Estimates, from a fitted model

# ML-estimated volume per atom [Å³]; ML-estimated Debye θ [K]; ML-estimated Young's modulus E [gigapascals]; ML-estimated highest Γ-point phonon frequency [cm⁻¹]; ML-estimated volume modulus [GPa]
Ca3H2CSeO8 | 12.25 393 67 2123 57
SrCuAsF | 17.94 287 81 268 71
YbCuSi0.97Ge0.03 | 17.78 281 109 314 96
K2Sr8B6RuO20 | 13.77 377 82 1345 66
KNb2O6 | 14.59 417 125 963 90
RbZnH3N2 | 13.38 294 41.1 2775 27.8
GdP3H6O6 | 11.95 332 39.6 2435 30.6
Tl4V2Ge15Te23Se3 | 29.3 162 36.4 261 28.5
Ba3TaAl3Si2O14 | 13.93 456 136 1036 104
CoI2H2O7 | 12.73 269 50 1714 33.3
Cs2Ba3Ho2As4S17 | 27.6 207 35.5 460 25.5
Li7Dy2 | 24.3 205 14.5 321 17.2
KHgSbSe3 | 29.6 137 27.1 239 20.3
LaNiAl4.9Mg0.1O10 | 10.28 691 232 874 186
Cs6FeCl8 | 36.0 145 18.7 207 15.9
Ba2TmFe2ClO7 | 15.08 342 112 764 97
NaBAl4O8 | 11.49 607 119 1259 95
NbAgS2 | 18.29 249 94 406 89
BaSb2H2F14 | 14.15 219 27.9 1491 17.5
CoTlH2SF4 | 14.16 219 30.0 1782 27.4
ZnSb2H2Br14 | 31.8 115 12.6 964 8.7
Tb3Ti6N11 | 11.46 606 324 762 202
Sr4Er4Zn3IrO15 | 13.19 377 147 703 136
Rb4MnF5 | 21.0 235 36.6 293 32.7